All values below are estimates from a machine-learned model of what the named method would give, not calculations or measurements. Some random noise has been added.

Method: ML-HSE06; property: incremental binding energy (separate cluster and interstitial minus the combined complex, all neutral); structure: a single Hf interstitial trapped by a vacant site bordered by four S in substitutional positions in Si (Fd-3m); value: 1.9 eV.
The ML-r2SCAN result for the work of separation (relaxed, with the impurity staying on whichever surface gives the lower energy) of ReB2(10-10) (rhenium diboride structure) covered first with 12.3 atoms/nm² of S and then with Al(001) (remark: not checked against measurements) is about 1.19 J/m².
For a complex of interstitial Pd and Pd occupying one Si site at nearest-neighbour separation in SiGe, the pair stabilization energy (energy saved by combining two neutral defects into a neutral complex) at the ML-HSE06 level of theory is 1.23 eV.
Our ML-HSE06 estimate of the defect binding energy (pair and separate parts all uncharged, positive means bound) for a pair of adjacent defects in rutile TiO2 comprising the Pt_i defect and an extra Mn atom between lattice sites is about -0.54 eV.
The ML-r2SCAN+rVV10 number for the relaxed adhesion energy (work per area to split the interface, minimized over which surface keeps the impurity) of the Sn(100)/CeO2(111) (fluorite structure) boundary decorated with C at a coverage of 1.08 ML (remark: this method failed a lab check: a work of adhesion's change between two substrates) is 0.4 J/m².
The predicted pairing energy (isolated neutral defects minus neutral pair, positive if bound) for the nearest-neighbour pair of P occupying one O site and the Nb interstitial in tetragonal SrTiO3, using ML-HSE06, is about 3.86 eV.
Based on ML-HSE06, the binding energy (cost of moving the two defects far apart, all species neutral) for the 1NN complex of a single B interstitial with one Au atom in an interstitial position in germanium is estimated at 1.2 eV.
Modelling Bi occupying one Si site at the buried interface of Rh2Ge (Co2Si type)-covered Si(001) (remark: an idealized interface) with ML-r2SCAN, one finds that the segregation energy (minimum dopant energy over interface sites minus its energy within the semiconductor) is -1.25 eV.
Density functional theory with ML-r2SCAN puts the best-site segregation energy for one Cu atom in an interstitial position at the junction of YRh5 and Si(110) (remark: an idealized interface) at -0.6 eV.
